A fitted model's guesses.

HfSiPO2N3 (P21/c); ML-r2SCANh (remark: without LO-TO splitting); highest zone-center phonon: 1196 cm⁻¹
SiO2 (P2/m), (0 0 1)-oriented surface, from the bulk band edges; ML-r2SCAN; ionization energy: 9.78 eV
Sr2CoBiP (R-3); ML-r2SCAN+rVV10 (remark: without LO-TO splitting); highest zone-center phonon: 382 cm⁻¹
trigonal ThCu2P2(0001)/rhombohedral ScAlCO(10-11); ML-r2SCAN+rVV10 (remark: this method failed a lab check); work of separation: 1.43 J/m²
interface of PbHfO3 with Pb0.5Sr0.5SnO3, pseudomorphic on CaTiO3(001); an ML model of a dielectric-dependent hybrid + spin-orbit coupling (remark: this method failed a lab check); electron barrier from the first layer into the second: 0.15 eV
YSb/AlGaN2(10-10) Schottky junction; ML-r2SCAN; interface energy: 0.98 J/m²
interface of In0.6875Ga0.3125As0.5P0.5 with Ga0.125In0.875P, pseudomorphic on GaAs(001); ML-HSE06 + spin-orbit coupling (remark: this method failed a lab check); hole barrier from the first layer into the second: 0.29 eV
Fm-3m Au(110) on I4/mmm Bi2O2Se(103); ML-r2SCAN+rVV10 (remark: this method failed a lab check); work of separation: 1.08 J/m²
Tl4CeY3S8 (R-3m), point defect S(i); ML-r2SCAN+rVV10 with HSE06 band edges (remark: further charges may be stable); transition level above valence band (+1/0): 0.38 eV
monolayer PtSe2 on an Al(100) electrode; ML-r2SCAN+rVV10; unrelaxed work of separation: 0.62 J/m²
strontium aluminum oxide glass (Sr0.79Al0.21O1.105); ML-r2SCAN+rVV10 (remark: a learned potential made the glass); formation energy: -3.09 eV/atom
K3NaCoClO6 (R3c), absolute temperature 300 K; ML-r2SCAN; isotopically pure lattice thermal conductivity: 1.06 W/(m K)